Machine-learning estimates for possibly hypothetical materials (not calculations).

According to ML-DD-RSH-CAM, C$_\text{O}$ in Ca$_2$ZrTiSi$_2$O$_{10}$ (No. 2) (remark: further charges may be stable) has a transition level ε(+1/0) measured from the VBM of 4.6 eV.